Neural-network predictions for materials that may not exist

Formula	Method	Remark	W_sep [J m⁻²]
MnAs(10-10) on a trigonal La2O3(0001) substrate	ML-r2SCAN+rVV10	this method failed a lab check	0.74